compound	symmetry	system	method	remark	result
Sc2TiNi9	P4/mmm	-	ML-r2SCAN	-	elastic constant (C66) 115.1 GPa
ErGaO3	Pnma	Ga-on-Er antisite defect, at the allowed chemical potentials that minimize its formation energy	ML-r2SCAN with HSE06 band edges	further charges may be stable	formation energy with Fermi level at valence band top (charge -1) 6.30 eV
ZrBe5	P6/mmm	-	ML-r2SCAN	-	interband ε2 (2 eV) 18.3
PaCoSi2	Pnma	-	ML-r2SCAN	-	states at Fermi level 0.511 per eV per atom
K2LaYS4	P2/m	-	ML-r2SCAN+rVV10	-	cohesive energy with spin-orbit coupling 5.04 eV/atom
MgGe4Se5	R-3m	-	ML-HSE06	-	birefringence 0.526
BaZnAsF	P4/nmm	-	ML-r2SCAN	-	Debye temperature 273 K
Ba2Ni(PO4)2	C2/m	(2 0 -1) surface plane, from the bulk band edges	ML-HSE06	-	electron affinity 1.62 eV
Mg4In20Cu2Se23S13	P-1	(0 0 1) surface plane, from the bulk band edges	ML-HSE06	-	electron affinity 5.14 eV
EuRhZn4Ge2	P4/mmm	-	ML-r2SCAN	-	interband ε2 (3 eV) 16.1
V3Y4TiN8	R-3m	-	ML-r2SCAN	-	reflectance (dip in reflectance) 25.5 %
Sc15Fe3Cu3Te6Pt7	P63/m	-	ML-r2SCAN	-	density 7.79 g/cm³